Machine-learning estimates, not calculations

compound & theory & work of separation [J/m²] \\
\hline
P4$_{2}$/mnm tantalum dioxide (110)/Fm$\bar{3}$m triiron aluminide (100) interface & ML-r²SCAN+rVV10 & 2.75 \\